crystal & symmetry & system & theory & remark & result \\
\hline
Heusler Co2FeGa & - & - & ML-r2SCAN meta-GGA & without LO-TO splitting & top optical phonon 274 cm⁻¹ \\
SiTaAlOx glass (Si:Ta:Al = 69:24:7) & - & - & ML-r2SCAN meta-GGA & a learned potential made the glass & formation energy -2.9 eV/atom \\
NbO2I2 & C2/m & - & ML-r2SCAN and r2SCAN+rVV10 & - & electronic permittivity 6.4 \\
Ag3ZnGaO4 (silver zinc gallium oxide) & P-1 & - & ML-r2SCAN meta-GGA & - & energy of formation -1.0 eV per atom \\
K2Ac3CuAs8Rh12 & P-6m2 & - & ML-r2SCAN meta-GGA & - & predicted band gap 0.0 eV \\
Mg-Ir-Sn compound MgIr4Sn6 & I-42m & - & ML-r2SCAN meta-GGA & - & shear modulus 61 GPa \\
amorphous Si67Sn25Y8 oxynitride with 28% N & - & - & ML-r2SCAN meta-GGA & a learned potential made the glass & static dielectric constant 9 \\
tantalum lanthanum titanium bismuth oxide glass (La/(Ta+La+Ti+Bi) = 0.08, Ti/(Ta+La+Ti+Bi) = 0.07, Bi/(Ta+La+Ti+Bi) = 0.06) & - & - & ML-r2SCAN+rVV10 & a learned potential made the glass & formation energy -3.0 eV/atom \\
Hf on 6H-SiC(0001) & - & - & ML-r2SCAN with HSE06 band edges & this method failed a lab check & electron barrier 0.8 eV \\
Ca3VO4 (calcium vanadium oxide) & R-3m & C in an interstitial position (C(i)), optimal growth conditions for forming the defect & ML-r2SCAN with HSE06 band edges & further charges may be stable & formation energy with Fermi level in mid gap 5.3 eV \\
Hf2Cr4Si5 (hafnium chromium silicide) & Ibam & neutral Cr vacancy (VCr), μ_Cr at the Cr-rich limit & ML-r2SCAN meta-GGA & - & defect formation energy 1.4 eV \\
Pm-3m LaPd3(110) on P63/mmc Ru(10-11) & - & - & ML-r2SCAN+rVV10 & this method failed a lab check & work of separation 3.9 J/m² \\
amorphous Mo48Si41Zn11 oxynitride with 18% N & - & - & ML-r2SCAN with HSE06's shift & a learned potential made the glass; this method failed a lab check & predicted Tauc gap 3.7 eV \\
MgNbVIr3Sb3 & Cm & - & ML-r2SCAN meta-GGA & - & shear modulus 68 GPa \\
Cu5Si2 & C2/m & (001) surface & ML-r2SCAN meta-GGA & - & surface energy 1.1 J/m² \\
Al-Ga-Ir-Pd compound Al4Ga3Ir2Pd3 & P-1 & - & ML-r2SCAN meta-GGA & - & bulk modulus 163 GPa \\